We used a machine-learned model to estimate what the named method would give for every value below; these are not calculations or measurements. Some random noise has been added.

We consider the TiPt3/Ge(001) heterointerface hosting the Mg_Ge substitutional defect (remark: an idealized interface), for which the ML-predicted r2SCAN energy of segregation (dopant at the optimal interface site minus dopant in the semiconductor) is -1.6 eV.
When Ti(0001) bonded to LaScO3(010) (orthorhombic perovskite structure) with S impurities at 8.2e14 cm⁻² in between (remark: not checked against measurements) is treated with ML-predicted r2SCAN, the relaxed work of adhesion is about 1.5 J/m2.
The table lists the ML-predicted HSE06 binding energy for one Cr atom in place of a host Ti atom with the Ni_i defect as its nearest neighbour in tetragonal SrTiO3 (remark: all defects neutral) as 3.04 eV.
We report the ML-predicted HSE06 pair stabilization energy (energy saved by combining two neutral defects into a neutral complex) for one Zr atom in an interstitial position with substitutional vanadium on the Ge site as its nearest neighbour in SiGe as about 1.7 eV.
Next is a vacancy with one S on neighbouring lattice sites in silicon with one Cl atom in an interstitial position attached (remark: all defects neutral), where ML-predicted HSE06 puts the interstitial trapping energy at about 4.3 eV.
We consider the Ag(111)/baddeleyite-type ZrO2(-111) stack with Cl at 4.5 atoms per nm² between the layers (remark: this method failed a lab check: a work of adhesion's change between two substrates), for which the ML-predicted r2SCAN+rVV10 relaxed film-substrate work of separation is 0.3 J/m².
For the work of separation (relaxed separated slabs minus the joined interface, per unit area, with the impurity on its preferred side) of the RuAl(110)/W-ended WC(0001) (tungsten carbide structure) interface with an amount of Cl equivalent to 0.50 ML (remark: not checked against measurements), ML-predicted r2SCAN yields about 0.2 J/m².
If you need the segregation energy (minimum dopant energy over interface sites minus its energy within the semiconductor) for interstitial Al at the Si(001) face beneath a layer of YGa6 (remark: an idealized interface), ML-predicted r2SCAN gives -1.6 eV.
According to ML-predicted r2SCAN, the film-substrate work of separation (including relaxation, with the impurity remaining on the surface where it is more stable) for the TiN(001)-on-Mo-ended Mo3Si(110) (A15 structure) interface carrying a sheet density of 1.3e15 Al atoms per cm² (remark: not checked against measurements) equals about 0.96 J/m².
As for the interface between In(101) and RhSi(110) (FeSi structure) containing O at an areal density of 13.0 nm^-2 (remark: this method has passed no lab check, and failed one on pairs that react), the work of adhesion (energy per area to part the interface into relaxed surfaces, leaving the impurity where the energy is lower) with ML-predicted r2SCAN+rVV10 comes out at 2.5 J/m2.
Note on the Rh(001)-on-HfO2(101) (tetragonal zirconia structure) interface carrying N at 3.0 atoms per nm² (remark: not checked against measurements): relaxed work of separation (cost per unit area of detaching the film, with the impurity on the more favourable face) with ML-predicted r2SCAN is 0.7 J/m².
Question: For Sn(100) on YB6(111) (calcium hexaboride structure) with N impurities at 2.6e14 cm⁻² where the two meet (remark: not checked against measurements), what is the relaxed separation work (lower of the values for leaving the impurity on the film or on the substrate) in ML-predicted r2SCAN? Answer: 0.41 J/m2.
The short answer is that the ML-predicted r2SCAN+rVV10 relaxed separation energy per unit area for Rh(111)/MgO(110) (rock salt structure) with a sheet density of 4.0e14 O atoms per cm² between film and substrate (remark: this method failed a lab check: a work of adhesion's change between two substrates) is 1.9 J/m².
Here the pair binding energy (neutral charge states, negative if unbound) for germanium with interstitial Fe sitting right next to the Mo interstitial is given by ML-predicted HSE06 as about 1.6 eV.
According to ML-predicted HSE06, the binding energy (separated minus paired, all defects neutral) for the nearest-neighbour configuration of one Au atom in an interstitial position and a single Ag interstitial in CaF2 (Fm-3m) equals 3.7 eV.
This section concerns Si containing the Re-on-Si substitution and one Mn atom in an interstitial position as nearest neighbours, whose binding energy (cost of moving the two defects far apart, all species neutral) in ML-predicted HSE06 is about 1.8 eV.
Using ML-predicted HSE06, we find that the total binding energy (neutral cluster relative to all its separate neutral parts, positive if bound) for a dopant-vacancy complex of composition As2V in silicon is 4.0 eV.
Note on interstitial Pd paired with F on the O sublattice at nearest-neighbour distance in rock-salt MgO: neutral-pair binding energy with ML-predicted HSE06 is about 2.2 eV.
